Surrogate-model predictions

| crystal | functional | remark | work of separation [J/m²] |
|---|---|---|---|
| cubic Ba2MgWO6(100) deposited on orthorhombic Sr3Sn2O7(100) | ML-estimated r2SCAN+rVV10 | - | 2.68 |
| tetragonal Ti4O5(101) deposited on cubic CaF2(111) | ML-estimated r2SCAN+rVV10 | this method failed a lab check: work of separation | 1.33 |
| cubic LuPd(110) deposited on cubic YZn(111) | ML-estimated r2SCAN+rVV10 | - | 2.23 |
| film of Sr(111) on BN(110) (zinc blende structure) | ML-estimated r2SCAN+rVV10 | this method failed its lab check | 1.39 |
| hexagonal Ti2AlC(0001) deposited on cubic ZrRh3(111) | ML-estimated r2SCAN+rVV10 | - | 4.92 |
| monoclinic Pd7Se2(001) deposited on orthorhombic Ti6Ge5(010) | ML-estimated r2SCAN+rVV10 | - | 3.63 |
| cubic VN(100) deposited on cubic NdMg2(111) | ML-estimated r2SCAN+rVV10 | - | 2.04 |
| cubic CoSi2(111) deposited on hexagonal BaAgP(0001) | ML-estimated r2SCAN+rVV10 | this method failed a lab check: work of separation | 0.96 |
| TiSi2(021) (Cmcm) deposited on hexagonal Os(0001) | ML-estimated r2SCAN+rVV10 | - | 4.49 |
| hexagonal Pd2Si(10-10) deposited on cubic BAs(110) | ML-estimated r2SCAN+rVV10 | this method failed a lab check: work of separation | 1.98 |
| cubic Pt(110) deposited on orthorhombic AgCd2GaS4(100) | ML-estimated r2SCAN+rVV10 | this method failed a lab check: work of separation | 2.1 |
| film of Pd(111) on MoB(110) (α-MoB type) | ML-estimated r2SCAN+rVV10 | this method has passed no lab check, and failed one on pairs that react | 4 |